{"compound": "La4Nb3Ga12Co3Pd2", "space_group": "R-3m", "method": "ML-r²SCAN", "R at λ = 450 nm [%]": 51.7}
{"compound": "RhNbSb", "space_group": "F-43m", "method": "ML-r²SCAN", "R at λ = 450 nm [%]": 51.5}
{"compound": "Ti2As", "space_group": "P-31m", "method": "ML-r²SCAN", "R at λ = 450 nm [%]": 47.7}
{"compound": "Li4Ni3", "space_group": "I4/mmm", "method": "ML-r²SCAN", "R at λ = 450 nm [%]": 54.6}